Machine-learning estimates, not calculations

[ML-predicted HSE06] wurtzite GaN, Hf–Be complex (Hf_Ga–Be_i) (remark: shallow levels aren't counted): trap level Et − Ev (3+/+) = 2.84 eV
[surrogate HSE06] β-Si3N4 in P63/m, Sr on Si's site next to a vacancy of Si: pairing energy (Sr_Si^{2-} + V_Si^{3-} -> (Sr_Si–V_Si)^{5-}, isolated defects minus complex) = -0.77 eV
[surrogate HSE06] 4H-SiC in P63mc, no. 186, W–H complex (W_Si–H_i) (remark: shallow levels aren't counted): trap level Et − Ev (+/0) = 1.67 eV
[ML-HSE06] monoclinic HfO2, F–Li complex (F_O–Li_i): pairing energy (Fermi energy at mid-gap, isolated defects minus complex) = -0.19 eV
[surrogate HSE06] monoclinic ZrO2 in P21/c, no. 14, diffusion of the Al_Zr-V_Zr complex, -5 charge state: migration barrier = 2.62 eV
[estimated HSE06] β-Ga2O3 in C2/m, N on O's site next to interstitial N: pairing energy (N_O^{0} + N_i^{0} -> (N_O–N_i)^{0}, isolated defects minus complex) = 1.61 eV
[ML-predicted HSE06] low quartz (SiO2), Cu–Ga complex (Cu_Si–Ga_Si) (remark: shallow levels aren't counted): trap level Et − Ev (3−/4−) = 5.78 eV
[ML-predicted HSE06] diamond (C), S–Ni complex (S_C–Ni_i) (remark: shallow levels aren't counted): trap depth Ec − Et (+/0) = 2.45 eV
[surrogate HSE06] diamond-cubic Ge in Fd-3m, As on Ge's site next to Te on Ge's site: pairing energy (As_Ge^{+} + Te_Ge^{2+} + e⁻ -> (As_Ge–Te_Ge)^{2+}, isolated defects minus complex) = -0.25 eV
[estimated HSE06] ceria (CeO2), As on Ce's site next to Ge on Ce's site (remark: shallow levels aren't counted): trap level Et − Ev (+/−) = 2.64 eV
[ML-HSE06] alpha-Al2O3 in R-3c, no. 167, Ca–Te complex (Ca_Al–Te_O) (remark: shallow levels aren't counted): trap level Et − Ev (5+/4+) = 0.26 eV
[estimated HSE06] c-BN, pair made of B-site Ag and a vanadium interstitial: pairing energy (Fermi energy at the valence band edge, isolated defects minus complex) = 1.65 eV
[ML-estimated HSE06] zinc-blende GaAs, Ta–Te complex (Ta_Ga–Te_As): pairing energy (Ta_Ga^{2+} + Te_As^{+} -> (Ta_Ga–Te_As)^{3+}, isolated defects minus complex) = -0.75 eV
[estimated HSE06] wurtzite AlN in P63mc, I on N's site next to Te on N's site: pairing energy (Fermi energy at mid-gap, isolated defects minus complex) = -0.69 eV
[surrogate HSE06] wurtzite ZnO in P63mc, no. 186, Cu–Se complex (Cu_Zn–Se_O): pairing energy (Cu_Zn^{+} + Se_O^{2+} -> (Cu_Zn–Se_O)^{3+}, isolated defects minus complex) = 0.56 eV
[ML-HSE06] zircon-type ZrSiO4, Ti–vacancy complex (Ti_Si–V_Si) (remark: shallow levels aren't counted): trap depth Ec − Et (0/−) = 4.21 eV